Estimates, from a fitted model

compound | ML-estimated thermal conductivity [W/mK]
P21/c KGa2Br7 = 0.58
SnHg2F4 = 1.00
GaP0.9Sb0.1 = 23.0
Mn2As3Ru3P2O11 = 2.65
Fd-3m ZnAu0.96Al1.04O4 = 4.97
TiO3 = 4.91
Sr3W2O7 = 6.0
Eu2BeP2 = 2.48
Pd0.97Sn0.03Cl = 1.90
Fe2.85Ni0.15P = 5.1
Rb5MnBr7 = 0.77
Ca3.64Dy0.36Bi3 = 0.82
AgBi3As2S2 = 0.71
Ge0.7Rh0.3 = 3.84
CsRb2I3 = 0.95
Pnma Li2CsI3 = 0.56
Fm-3m Zn2Ge = 25.8
AlS = 11.6
chalcopyrite MgGeP2 = 21.3
CaDyCl5 = 1.10
Pnma Ca2Mn0.16Fe1.84O5 = 5.6
Li2Gd2SnBr12 = 0.54
MnV2H6C2O6 = 2.44
Ru0.08Pt0.92 = 40.1
RbAg2I3 = 0.164
NbPtAs2 = 7.6
SrMnSi2O6 = 2.93
AsS0.96O0.04 = 1.38
ErNbO4 = 2.92
Li3Ni2B3Rh4Se14 = 1.65
Si2.7Ge0.3Ta3.71O0.22 = 13.6
Y2Zr2O7 = 2.21